compound; symmetry; theory; mean electron mass [m_e]
monoclinic C13H13OP; Pc, no. 7; ML-r²SCAN+rVV10; 4.8
triclinic C14I18Br2N2; P1, no. 1; ML-r²SCAN+rVV10; 3.2
monoclinic TiW2O5(PO4)2; P2_1, no. 4; ML-r²SCAN+U; 2.29
orthorhombic KPbNbO4 (potassium lead niobium oxide); Pnma, no. 62; ML-r2SCAN; 1.27